Rough figures, taken from calculations and perturbed at random

Within approximate HSE06, Be on C's site next to Ge on C's site in C (space group Fd-3m) (remark: at or just beyond a band edge in HSE06) is found to have a transition level below conduction band (+1/0) of 5.07 eV.

Within approximate HSE06, an O monovacancy in o-hafnium dioxide (space group Pca2₁) is found to have a transition level below conduction band (+1/0) of 1.74 eV.

A complex of Hf at the Al position and Ca at the Al position in wurtzite aluminum nitride (space group P6₃mc) was studied in approximate HSE06 (remark: at or just beyond a band edge in HSE06), where its transition level below conduction band (-1/-2) equals -0.6 eV.